A fitted model's guesses for possibly hypothetical materials (not first-principles results).

Compound & Space group & System & Theory & Remark & Result \\
\hline
CsSc(CO$_3$)$_2$ & C2/c & (1 1 $\bar{1}$) face & an ML model of the study of adsorption in HSE06 (starting from r2SCAN's structures) & - & adsorption energy of OH by HSE06 2.1 eV \\
LiSi$_2$P$_3$ & Cmc2$_1$ & temperature: 300 & ML-r2SCAN meta-GGA & - & mean lattice thermal conductivity with one isotope of each element at 300 K by the Boltzmann equation in r2SCAN 22 W/(m K) \\
EuMo6S8 & P-1 & (010) surface & ML-r2SCAN meta-GGA & - & surface energy 0.6 J/m² \\
junction between In$_{0.1875}$Al$_{0.8125}$As$_{0.9375}$Sb$_{0.0625}$ and Hg$_{0.125}$Mg$_{0.875}$S$_{0.3125}$Se$_{0.6875}$ on a (001) InP substrate & - & - & ML-HSE06 + spin-orbit coupling & this method failed a lab check & hole barrier from the first layer into the second 1.4 eV \\
Lu$_5$Sc$_3$In$_2$O$_{15}$ & R3c & lutetium vacancy migration, ion charge: 3, path: the easiest & ML-r2SCAN on a learned potential's paths & - & migration barrier 2.2 eV \\
Ca2Ir3CuGa4 & P-4m2 & - & ML-r2SCAN meta-GGA & - & plasma frequency 4.1 eV \\
BiSbAsPO$_6$ & Pca2$_1$ & - & ML-r2SCAN+U and HSE06 & - & static dielectric constant 17 \\
In3GaO6 & Ia-3 & Si on Ga's site & ML-DD-RSH-CAM & further charges may be stable & transition level above valence band (+1/0) 3.8 eV \\
Ru$_2$P/N-terminated diamond(100) contact & - & - & ML-r2SCAN with HSE06 band edges & this method failed a lab check & electron barrier 3.2 eV \\
HfMn$_3$C$_4$ & P6$_3$/mmc & (0001) face & ML-r2SCAN meta-GGA & - & work function 4.0 eV \\
Ni$_3$Zr$_6$I$_{11}$ & P$\bar{3}$m1 & nickel vacancy migration, ion charge: 2, path: the easiest & ML-r2SCAN on a learned potential's paths & - & migration barrier 1.7 eV \\
GaAs0.5P0.5/AlAs on GaAs(110) & - & - & ML-HSE06 + spin-orbit coupling & this method failed a lab check & hole barrier from the first layer into the second 0.4 eV \\
Cu$_2$AlBSe$_4$ & I$\bar{4}$ & - & ML-r2SCAN meta-GGA & without LO-TO splitting & highest zone-center phonon frequency 532 cm⁻¹ \\
amorphous Nb$_2$O$_5$-doped SiO$_2$ (3.1 mol% Nb$_2$O$_5$) & - & - & ML-r2SCAN with HSE06's shift & a learned potential made the glass; this method failed a lab check & estimated Tauc gap 5.5 eV \\
Sn(100) on top of fluorite-type CaF$_2$(111) & - & - & ML-r2SCAN+rVV10 with HSE06 band edges & - & electron barrier 3.9 eV \\
junction between AlAs$_{1-x}$Sb$_x$ (x = 0.5625) and In$_x$Al$_{1-x}$As (x = 0.375) on a (001) InP substrate & - & - & ML-HSE06 + spin-orbit coupling & this method failed a lab check & hole barrier from the first layer into the second 0.4 eV \\